# A fitted model's guesses (not first-principles results)

According to ML-DFT (r2SCAN), Na2CaOs4P4 (I4/mmm) has an elastic shear modulus of 46.6 GPa.
According to ML-hybrid DFT (HSE06), the (111) Lu2BeO4 surface (Fd-3m) (from the bulk band edges) has an IP of 5.02 eV.
According to an ML model of a dielectric-dependent hybrid with spin–orbit coupling, β-Al0.75In0.5Ga0.75O3/β-AlIn0.25Ga0.75O3 on β-Al1.5In0.5O3(010) (remark: this method failed a lab check) has a hole barrier from β-Al0.75In0.5Ga0.75O3 into β-AlIn0.25Ga0.75O3 of 0.13 eV.
According to ML-r2SCAN+rVV10, TcGa2Sn (P-421m) has a mh* of 0.67 m_e.